Predictions of a model fitted to DFT for possibly hypothetical materials.

When NbBa2TlO6 (I4/m) is calculated with ML-r²SCAN+rVV10 shifted to the HSE06 gap, the refractive index at 589 nm is 2.2.
When ScY8Se7 (Fm-3m) is calculated with ML-r²SCAN+rVV10, the mean interband ε2 from 800 to 2500 nm is 24.
When Ta3LaO9 (Cc) is calculated with ML-r²SCAN+U and HSE06, the strongest infrared line is 271 cm-1.
We ran ML-r²SCAN on SnRuY2 (P4/mmm) and found that its permittivity at 633 nm (ε2) is 21.